Estimates for ideal, clean interfaces

{"formula": "P4mm BaTiO3(100) on F-43m TiPtGe(100)", "xc": "ML-estimated r2SCAN+rVV10", "work of separation [J/m²]": 1.8}
{"formula": "Pd(111)/ZrSi(210)", "xc": "ML-estimated r2SCAN+rVV10", "remark": "this method has passed no lab check, and failed one on pairs that react", "work of separation [J/m²]": 4}
{"formula": "cubic CoGa(110)/trigonal CdAs₂O₆(101̄0) junction", "xc": "ML-estimated r2SCAN+rVV10", "remark": "this method failed a lab check: work of separation", "work of separation [J/m²]": 2.1}
{"formula": "cubic Cu₃NbSe₄(100)/tetragonal AlInP₂(001) [zincblende (100)] junction", "xc": "ML-estimated r2SCAN+rVV10", "work of separation [J/m²]": 1.1}
{"formula": "V(110)/CaMoO₄(112)", "xc": "ML-estimated r2SCAN+rVV10", "remark": "this method failed a lab check: a work of adhesion's change between two substrates", "work of separation [J/m²]": 2.2}
{"formula": "hexagonal AlB₂(101̄2)/cubic BaZrO₃(110) junction", "xc": "ML-estimated r2SCAN+rVV10", "remark": "this method failed a lab check: work of separation", "work of separation [J/m²]": 1.5}
{"formula": "orthorhombic PtGe(001)/orthorhombic ZnGeN₂(010) junction", "xc": "ML-estimated r2SCAN+rVV10", "remark": "this method failed a lab check: work of separation", "work of separation [J/m²]": 2.2}
{"formula": "Cmcm YGe(001) on P4/nmm ZrS(001)", "xc": "ML-estimated r2SCAN+rVV10", "work of separation [J/m²]": 1}
{"formula": "cubic SrO(100)/tetragonal Ba₂HfS₄(001) junction", "xc": "ML-estimated r2SCAN+rVV10", "work of separation [J/m²]": 0.7}
{"formula": "rhombohedral RbYS₂(112̄0)/cubic BaO(100) junction", "xc": "ML-estimated r2SCAN+rVV10", "work of separation [J/m²]": 0.7}
{"formula": "tetragonal SrGa₄(101)/hexagonal BaAgP(101̄2) junction", "xc": "ML-estimated r2SCAN+rVV10", "remark": "this method failed a lab check: work of separation", "work of separation [J/m²]": 1.6}
{"formula": "orthorhombic perovskite NaMgF₃(101)/orthorhombic Rh₂O₃(100) junction", "xc": "ML-estimated r2SCAN+rVV10", "work of separation [J/m²]": 1.7}
{"formula": "cubic TiIr₃(111)/hexagonal Re(0001) junction", "xc": "ML-estimated r2SCAN+rVV10", "work of separation [J/m²]": 6.4}
{"formula": "cubic TiIr₃(100)/CsCl-type TmTl(111) junction", "xc": "ML-estimated r2SCAN+rVV10", "work of separation [J/m²]": 3.6}
{"formula": "V(110) on ZnWO4(010) (wolframite structure)", "xc": "ML-estimated r2SCAN+rVV10", "remark": "this method failed a lab check: a work of adhesion's change between two substrates", "work of separation [J/m²]": 2.7}
{"formula": "cubic Fe(110)/monoclinic TaON(111̄) junction", "xc": "ML-estimated r2SCAN+rVV10", "remark": "this method failed a lab check: work of separation", "work of separation [J/m²]": 2.4}
{"formula": "hexagonal Hf₅Ge₃(0001)/hexagonal WB₂(0001) junction", "xc": "ML-estimated r2SCAN+rVV10", "work of separation [J/m²]": 4.5}
{"formula": "fcc Pd(100)/hexagonal Re(101̄0) junction", "xc": "ML-estimated r2SCAN+rVV10", "work of separation [J/m²]": 5.1}
{"formula": "Fm-3m Ag(111) on P4/nmm BaHI(001)", "xc": "ML-estimated r2SCAN+rVV10", "remark": "this method failed a lab check: work of separation", "work of separation [J/m²]": 0.4}
{"formula": "trigonal Co₂AlSi₂(0001)/hexagonal Si₃N₄(0001) junction", "xc": "ML-estimated r2SCAN+rVV10", "remark": "this method failed a lab check: work of separation", "work of separation [J/m²]": 3.2}
{"formula": "cubic RuAl(100)/cubic CrN(100) junction", "xc": "ML-estimated r2SCAN+rVV10", "remark": "this method failed a lab check: work of separation", "work of separation [J/m²]": 4.3}
{"formula": "NiAl(110) on C-ended Ti3AlC(111) (antiperovskite structure)", "xc": "ML-estimated r2SCAN+rVV10", "remark": "this method has passed no lab check, and failed one on pairs that react", "work of separation [J/m²]": 3.7}
{"formula": "CsCl-type TlCl(110)/orthorhombic SrH₂(100) junction", "xc": "ML-estimated r2SCAN+rVV10", "work of separation [J/m²]": 0.7}
{"formula": "fcc Co(100)/rhombohedral RbDyS₂(112̄0) junction", "xc": "ML-estimated r2SCAN+rVV10", "remark": "this method failed a lab check: work of separation", "work of separation [J/m²]": 1.5}
{"formula": "Fm-3m Co(100) on P4/nmm NdSF(001)", "xc": "ML-estimated r2SCAN+rVV10", "remark": "this method failed a lab check: work of separation", "work of separation [J/m²]": 1.8}
{"formula": "tetragonal Hf₂Ge(211)/delafossite PtCoO₂(011̄2) junction", "xc": "ML-estimated r2SCAN+rVV10", "work of separation [J/m²]": 3.5}
{"formula": "cubic PrB₆(111)/cubic SrHg(110) junction", "xc": "ML-estimated r2SCAN+rVV10", "work of separation [J/m²]": 1.3}
{"formula": "tetragonal FeNi(001)/hexagonal AlB₂(0001) junction", "xc": "ML-estimated r2SCAN+rVV10", "work of separation [J/m²]": 4.4}
{"formula": "α-Mg₃Sb₂(0001)/orthorhombic Cs₂S₃(110) junction", "xc": "ML-estimated r2SCAN+rVV10", "work of separation [J/m²]": 0.5}
{"formula": "Fm-3m InTe(100) on P4/mmm MnPt(001)", "xc": "ML-estimated r2SCAN+rVV10", "work of separation [J/m²]": 2.2}
{"formula": "cubic BaNbO₃(100)/hexagonal PdTe(101̄1) junction", "xc": "ML-estimated r2SCAN+rVV10", "work of separation [J/m²]": 1.3}
{"formula": "cubic LaRh₂(111)/cubic Si(100) junction", "xc": "ML-estimated r2SCAN+rVV10", "remark": "this method failed a lab check: work of separation", "work of separation [J/m²]": 3.3}